Rough figures, taken from calculations and perturbed at random

Within approximate hybrid DFT (HSE06), Cl on O's site next to interstitial H in alpha-Al2O3 (space group R-3c) is found to have a transition level ε(2+/0) measured from the VBM of 4.54 eV.
W on Hf's site next to a vacancy of O in monoclinic HfO2 (space group P21/c) was studied in approximate hybrid DFT (HSE06) (remark: some electrons of W_Hf–v_O(-3) may be the host's own), where its transition level ε(2-/3-) measured from the VBM equals 4.33 eV.